Estimated by a model fitted to DFT

With ML-r²SCAN+rVV10, we obtain for cubic V3Si(100) on top of tetragonal OsAl2(001) (remark: this method failed a lab check: work of separation) a work of interfacial separation of 3.9 J m-2.
Calculations on tetragonal TaAs(103) on top of monoclinic InTaO4(110) with ML-r²SCAN+rVV10 (remark: this method failed a lab check: work of separation) yield a work of interfacial separation of 1.2 J m-2.
Calculations on hexagonal MoP(10-10) on top of orthorhombic NiGe(101) with ML-r²SCAN+rVV10 yield a work of interfacial separation of 2.5 J m-2.
With ML-r²SCAN+rVV10, we obtain for trigonal Ti3O(0001) on top of hexagonal MoP(10-11) a work of interfacial separation of 4.8 J m-2.
With ML-r²SCAN+rVV10, we obtain for hexagonal Ti2AlN(0001) on top of hexagonal MgB2(10-10) a work of interfacial separation of 5.6 J m-2.
With ML-r²SCAN+rVV10, we obtain for NiAl(110) on a SrMoO4(112) (scheelite type) substrate (remark: this method failed a lab check: a work of adhesion's change between two substrates) a work of separation (WoS) of 0.8 J m-2.
Calculations on cubic ScSb(100) on top of cubic NdMg2(110) with ML-r²SCAN+rVV10 yield a work of interfacial separation of 1.5 J m-2.
With ML-r²SCAN+rVV10, we obtain for P63/mmc MnTe(10-10) on P43212 Y2Ge2O7(100) a work of interfacial separation of 1.1 J m-2.
With ML-r²SCAN+rVV10, we obtain for I-43d Cu15Si4(110) on P4/mmm CoPt(001) a work of interfacial separation of 4.1 J m-2.
Calculations on TiAl(101) on Sr-ended SrVO3(001) (cubic perovskite structure) with ML-r²SCAN+rVV10 (remark: this method has passed no lab check, and failed one on pairs that react) yield a work of separation (WoS) of 1 J m-2.
With ML-r²SCAN+rVV10, we obtain for Pa-3 CoS2(100) on P4/nmm BiOBr(001) (remark: this method failed a lab check: work of separation) a work of interfacial separation of 0.4 J m-2.
With ML-r²SCAN+rVV10, we obtain for rhombohedral RbLuS2(10-11) on top of tetragonal ZnF2(100) a work of interfacial separation of 0.7 J m-2.